Estimates, from a fitted model

Table. ML-estimated shear modulus [gigapascals].
AlTi3NO, 110
B4N, 210
CSe, 3.92
Gd3TeH3O6, 34.3
Tb2CdSi2, 60
Sr7GePd2O7, 43.9
La3InGa0.025Ge0.475S7, 27.3
CeCu2.2Si1.44Ge0.56, 63
NiTa4C3, 149
AlV2Cl, 48.8
W3CeMgO12, 48.2
EuB5.4S0.6, 113
Ti3Si0.32Ge0.68C2, 133
SiOs2C0.95N0.05 (P6_3/mmc, no. 194), 114
Sr0.1Ba0.9B6, 128
ZnTi2Ga (Fm-3m), 60